Machine-learning estimates for known or invented materials (not first-principles results):

With ML-DFT-r2SCAN, we obtain for PbGa2O5 (#52) a ρ_calc of 7.24 g/cc.